Estimates from a network trained on simulations for real and hypothetical materials (not simulated directly).

With ML-r2SCAN, we obtain for Si(111) contacted by Ca$_2$In a γ$_{int}$ of 0.11 J m⁻².

With ML-r2SCAN, we obtain for LaB6 on α-Ga2O3(0001) a γ$_{int}$ of -1.98 J m⁻².

Calculations on InAlAs$_2$(001) contacted by BaSi with ML-r2SCAN yield a γ$_{int}$ of -0.64 J m⁻².

Calculations on GaN(000-1) contacted by ErSb with ML-r2SCAN yield a γ$_{int}$ of 0.65 J m⁻².

With ML-r2SCAN, we obtain for ZnO(000-1) contacted by Nb$_3$Rh a γ$_{int}$ of -1.35 J m⁻².

With ML-r2SCAN, we obtain for 6H-SiC(0001) contacted by ErSi a γ$_{int}$ of 2.04 J m⁻².

With ML-r2SCAN, we obtain for 3C-SiC(100) contacted by BeCu a γ$_{int}$ of 1.95 J m⁻².

Calculations on N-terminated diamond(100) contacted by Ru with ML-r2SCAN yield a γ$_{int}$ of 4.35 J m⁻².